All values below are estimates from a machine-learned model of what the named method would give, not calculations or measurements. Some random noise has been added.

Within the surrogate HSE06 approximation, the binding energy Eb for neutral defects (energy released on pairing) for Cr at an interstitial site adjacent to F at an interstitial site in α-germanium takes the value 1.2 eV.
Within the surrogate HSE06 approximation, the pair binding energy (energy released on pairing) for neutral pair from neutral constituents for a vacant silicon site neighboring zirconium on the silicon site in zinc-blende SiGe (atomically ordered alloy) takes the value 2.8 eV.
This section concerns a defect pair of a Hf substitutional on Ga and interstitial Mn (Hf_Ga–Mn_i) in beta-Ga2O3 (C2/m, #12), whose binding energy (positive if they attract) (between neutral defects) in surrogate HSE06 is -0.1 eV.
The surrogate HSE06 functional places the binding energy (positive if they attract) (between neutral defects) for substitutional Cd on the In site next to a F interstitial defect in indium phosphide at 0.5 eV.
[surrogate HSE06] The complex binding energy (> 0 is attractive) for neutral defects for a complex of silicon-site barium and germanium-site oxygen in zinc-blende Si0.5Ge0.5 (an ordered alloy) is 3.8 eV.
Here the relaxed separation work for the interface between Cr(110) and ZrN(110) containing 2.3 atoms/nm² of chlorine (remark: not checked against measurements) is given by surrogate r²SCAN as 1.65 J/m2.
Property: interstitial trapping energy (energy before capture minus energy after, neutral charge states throughout); system: the defect in diamond cubic Si (Fd3̄m) made by adding the fluorine interstitial to a complex of one vacancy and four S on adjoining lattice sites; surrogate HSE06 value: 1.5 eV.
Modelling O on Ge's site next to interstitial N in zinc-blende SiGe (F-43m, an ordered alloy) with surrogate HSE06, one finds that the binding energy (neutral pair from neutral constituents, > 0 is attractive) is about 2.9 eV.
